Crystal & Space group & Case & Theory & Remark & Result \\
\hline
non-crystalline arsenic-antimony-tellurium-selenium (54 at.% As, 16 at.% Sb, 16 at.% Te and 14 at.% Se) & - & - & an ML model of a learned potential & - & density 5.15 g/cc \\
C2/m TaAs2(100) on Cc Cu2SnS3(010) & - & - & ML-r²SCAN+rVV10 with HSE06 band edges & this method failed a lab check & electron barrier height -0.03 eV \\
SrMg2Pd & No. 63 & - & ML-r2SCAN & - & electrical resistivity at 300 K 16.6 micro-ohm cm \\
BaAl2 & No. 64 & - & ML-r2SCAN & - & shear modulus of elasticity 26.1 GPa \\
K3Mg2BrF6 & No. 139 & - & ML-r²SCAN+rVV10 & - & shear modulus of elasticity 30.9 GPa \\
Li2Cd3Te4 & P-43m & - & ML-r²SCAN+rVV10, quasi-harmonic to first order & - & average linear CTE at room temperature (r2SCAN) 8.2 ppm/K \\
La2ScPa3O12 & No. 70 & - & ML-r2SCAN & - & bulk modulus B 179 GPa \\
amorphous Ga91V9 oxide & - & - & ML-r2SCAN & a learned potential made the glass & ΔE_form -2.30 eV/atom \\
KSrSb & No. 129 & - & ML-r²SCAN+rVV10 & - & hole effective mass 2.93 m_e \\
Cs4MoO2N2 & No. 2 & - & ML-r2SCAN & - & predicted bandgap energy 2.32 eV \\
Ni & No. 194 & isolated Co solute atom & ML-r2SCAN & - & solution energy E_sol (elemental solute reference) -0.06 eV \\
Sr6Ga3Bi2Sb4Pt5 & P-62m & - & ML-HSE06 & - & predicted bandgap energy 0.00 eV \\
Mg2Si & Fm-3m & interstitial H & an ML model of the study of a defect (r²SCAN, against HSE06's band edges) & further charges may be stable & ΔHf of the defect at EF = E_VBM + Eg/2 in its most favorable growth limit 1.40 eV \\
KIr4Zn2As2 & P4/mmm & (001) surface & ML-RPBE & - & adsorption energy of atomic hydrogen at the GGA-RPBE level 0.24 eV \\
(10-12)-oriented GeVTe2 surface & No. 194 & - & ML-r²SCAN+rVV10 & - & surface energy σ 0.52 J m-2 \\
Lu5Ru2O12 & No. 12 & - & ML-r2SCAN & - & effective mass of electrons 11.2 m_e \\